Learned estimates of DFT results for known or invented materials (not first-principles results).

ML-DFT-r2SCAN run on La9Y6Zn24Sn16Bi5 (space group Cmm2) finished: ρλ product along the best axis = 36 ×10⁻¹⁶ Ω m²
ML-DFT-r2SCAN run on La12TaCo4CuSn4 (space group P4/mmm) finished: ρλ product along the best axis = 23 ×10⁻¹⁶ Ω m²